* single-layer GeS on a Zn (0001) electrode: ML-r²SCAN+rVV10 unrelaxed interfacial cleavage energy 0.5 J/m2
* La2ScMnP5Ir3Pd [No. 25]: ML-r2SCAN free-carrier plasma frequency 2.3 eV
* amorphous AlZrTeNbOx (Al:Zr:Te:Nb = 33:27:23:17): ML-r²SCAN+rVV10 (remark: a learned potential made the glass) formation energy per atom (E_form) -2.8 eV atom⁻¹
* amorphous PWGaMgOx (P:W:Ga:Mg = 72:17:8:3): ML-r²SCAN+rVV10 (remark: a learned potential made the glass) modulus of elasticity 49 GPa